| Formula | Theory | Interface energy E_int [J m⁻²] |
|---|---|---|
| Zr on top of GaP(001) | ML-DFT-r2SCAN | -2.08 |